A fitted model's guesses for real and hypothetical materials:

ordered CdTe₀.₂₅Se₀.₇₅ in Pmm2 / ML-r2SCAN+rVV10, without spin-orbit coupling, over all directions / mean electron effective mass: 0.102 m_e
film of CuAlSe₂(110) on TlCl(100) / ML-r2SCAN+rVV10 (remark: this method failed a lab check) / work of separation: 0.25 J/m²
IrCuO₃ in C2/m / ML-hybrid DFT (HSE06) / estimated band gap: 0.40 eV
Ba₃B₆O₁₃H₂ in Pc / ML-DFT (r2SCAN) (remark: without LO-TO splitting) / highest zone-center phonon frequency: 3425 cm-1